Task: estimate the ML-r2SCAN+rVV10 result for K2Cu2TiTe4 (space group P42/mcm, No. 132) (remark: without LO-TO splitting).
Answer: highest Γ-point phonon frequency 303 1/cm

Task: estimate the ML-r2SCAN+rVV10 result for α-In2Se3 monolayer (octahedral In down)/Hf(0001).
Answer: work per unit area to rigidly separate the interface 6.1 J/m^2

Task: estimate the ML-r2SCAN meta-GGA result for a TaCo2Ga/AlN(0001) Schottky junction.
Answer: interfacial energy 2.9 J/m^2

Q: What does ML-r2SCAN meta-GGA give for amorphous Si36Al33Y23Ti8 oxide (remark: a learned potential made the glass)?
A: The predicted bandgap energy with band tails included is 3.5 eV.